ML-r²SCAN gives tetragonal zirconium tin oxide (Zr2SnO2) in I4/mmm a 650 nm reflectance of 39.9 %. ML-r²SCAN predicts that Hf3Sc2Cu9Ni6 in P-31m has a 650 nm reflectance of 56.6 %. ML-r²SCAN gives orthorhombic intermetallic Zr5Rh6Zn in Immm a 650 nm reflectance of 46.5 %. ML-r²SCAN predicts that monoclinic barium magnesium nickel phosphide (BaMgNi7P5) in C2/m has a 650 nm reflectance of 54.0 %. ML-r²SCAN gives tetragonal Hf8Zr8In7GaCu8 in I4/mmm a 650 nm reflectance of 53.4 %. ML-r²SCAN predicts that orthorhombic Ba2Y2Ge12Pt9Se in Pmmm has a 650 nm reflectance of 48.0 %. ML-r²SCAN predicts that MgHf2Ge in R-3m has a 650 nm reflectance of 52.7 %. ML-r²SCAN gives tetragonal intermetallic Cu5Ru6Rh3Au4 in P-4 a 650 nm reflectance of 73.4 %.